Estimated by a model fitted to DFT

## wurtzite AlN, Li_Al substitutional defect and the Lu-on-Al substitution side by side
surrogate HSE06 results
defect-pair binding energy for Li_Al(0) + Lu_Al(0) → Li_Al–Lu_Al(0): 0.32 eV

## cubic Sc2O3, C on Sc's site next to Ta on Sc's site
surrogate HSE06 results
neutral-state association energy: 2.62 eV

## rutile SnO2 in P42/mnm, substitutional Hf on the Sn sublattice next to P replacing an O atom
ML-HSE06 results
remark: shallow levels aren't counted
transition level above valence band (+5/+3): 1.2 eV

## AlAs in F-43m, Sb migration by the interstitial mechanism, zinc-blende, charge -1
estimated HSE06 results
hopping barrier for long-range diffusion: 0.93 eV